Neural-network predictions:

β-(AlxIn1−x)2O3 (x = 0.75)/β-Al1.25In0.25Ga0.5O3 heterojunction, coherently strained to (010)-oriented β-Al0.75Ga1.25O3 by an ML model of a dielectric-dependent hybrid with spin–orbit coupling (remark: this method failed a lab check) => valence-band offset (β-Al1.5In0.5O3 minus β-Al1.25In0.25Ga0.5O3) -0.07 eV